Approximate values from a learned model for materials that may not exist (not calculations).

When Ti₄C₂BiSb in C2/m is calculated with ML-r2SCAN, the enthalpy of formation is -0.7 eV per atom.